Sc2PdS (space group Cmcm) was studied in ML-r2SCAN meta-GGA, where its energy of the lowest plasmon mode equals 13.7 eV.

rhombohedral CaHgO2 (space group R-3m) was studied in ML-r2SCAN meta-GGA, where its zero-point energy equals 52.0 meV per atom.

Within ML-r2SCAN meta-GGA, orthorhombic Nb6IrPt5 (space group Immm) is found to have a formation energy with SOC of -0.69 eV/atom.

tetragonal VFe6Ir (space group I4/mmm) was studied in ML-r2SCAN meta-GGA, where its magnitude of the spin polarisation P at the Fermi energy equals 25.7 %.

Within ML-r2SCAN meta-GGA, monoclinic Rb2UO2(SeO3)2 (space group P2_1/c) is found to have a valence band DOS mass of 10.2 m_0.

Within ML-r2SCAN meta-GGA, Eu4LuSn3C12 (space group Pmc21) is found to have an electronic DOS g(EF) of 0.278 per eV per atom.

Within ML-r2SCAN+rVV10, monoclinic Pd2MnO3 (space group P2_1/m) is found to have a spin polarization of the current of 6 %.

monoclinic Y2ZnSbO6 (space group P2_1/c) was studied in ML-HSE06 hybrid DFT, where its predicted Eg^dir equals 1.96 eV.